Estimates from a network trained on simulations for real and hypothetical materials (not first-principles results).

Compound & Space group & Case & Functional & Remark & Result \\
\hline
triclinic C$_{26}$H$_{26}$S$_{2}$ & P$\bar{1}$, triclinic & N interstitial & an ML model of the study of a defect (r2SCAN, against HSE06's band edges) & further charges may be stable & defect formation enthalpy at mid-gap E$_{F}$ under the growth conditions most favourable to the defect 2.98 eV \\
Zr$_{2}$Rh/AlGaN$_{2}$(10$\bar{1}$0) metal-semiconductor junction & - & - & ML-r2SCAN with HSE06 band edges & this method failed a lab check & Schottky barrier to the conduction band 1.62 eV \\
CdAlSiAs3 & P31 & interstitial As & ML-hybrid DFT (HSE06) & further charges may be stable & E(+/0) - E$_{VBM}$ 0.59 eV \\
Pt(001) on B-ended W2B(001) (CuAl2 structure) & - & - & ML-r2SCAN+rVV10 & this method failed a lab check & ideal work of separation (W$_{sep}$) 4.84 J/m2 \\
amorphous Te-Ge-Sn-S (28 at.% Ge, 19 at.% Sn and 14 at.% S, balance Te) & - & - & ML-r2SCAN+rVV10 & a learned potential made the glass & formation energy -0.09 eV atom⁻¹ \\
orthorhombic Rb$_{2}$CoPdO$_{4}$ & Amm2, orthorhombic & - & ML-r2SCAN+U & - & formation energy -1.20 eV atom⁻¹ \\
orthorhombic VO(AsO$_{4}$) (vanadyl arsenate) & Pna2$_{1}$, orthorhombic & - & ML-DFT (r2SCAN) & - & estimated band gap 2.40 eV \\
YPt$_{2}$(110) (Fd$\bar{3}$m)/CaHCl(001) (P4/nmm) stack & - & - & ML-r2SCAN+rVV10 with HSE06 band edges & this method failed a lab check & Schottky barrier to the conduction band 1.56 eV \\
tetragonal Cd$_{2}$SbI & I$\bar{4}$2d, tetragonal & H interstitial & an ML model of the study of a defect (r2SCAN+rVV10, against HSE06's band edges) & further charges may be stable & defect formation enthalpy at mid-gap E$_{F}$ under the growth conditions most favourable to the defect 1.30 eV \\
cubic Mg$_{2}$Fe$_{4}$Co$_{9}$Si$_{3}$ & Fd$\bar{3}$m, cubic & (110) facet & ML-DFT (r2SCAN) & - & surface energy per unit area 2.25 J/m2 \\
Ni$_{2}$Ge/InGaP$_{2}$(001) metal-semiconductor junction & - & - & ML-DFT (r2SCAN) & - & energy per unit interface area 0.82 J/m2 \\
cubic Y$_{4}$WN$_{3}$ & Pm$\bar{3}$m, cubic & (100) facet & an ML model of the study of adsorption in HSE06 (starting from r2SCAN's structures) & - & ΔE_O* (HSE06) -2.65 eV \\
trigonal SrVAsO$_{6}$ & P312, trigonal & - & ML-hybrid DFT (HSE06) & - & estimated band gap 3.04 eV \\
triclinic GeAsS & P$\bar{1}$, triclinic & - & ML-r2SCAN and r2SCAN+rVV10 & - & high-frequency dielectric constant 8.4 \\
CaZnF$_{4}$(101) (I4$_{1}$/a) on top of AlAs(110) (F$\bar{4}$3m) & - & - & ML-r2SCAN+rVV10 with HSE06 band edges & - & ΔE$_{v}$ (CaZnF$_{4}$ relative to AlAs) -5.00 eV \\
monoclinic CaGaB$_{4}$O$_{8}$(OH)·H$_{2}$O & C2/c, monoclinic & - & ML-DFT (r2SCAN) & - & hole effective mass 9.4 m₀ \\